Estimates for ideal, clean interfaces

{"compound": "tetragonal Bi2O2Se(101) on top of rhombohedral FeBO3(10-14)", "method": "ML-estimated r2SCAN+rVV10", "ideal work of separation [J/m²]": 0.61}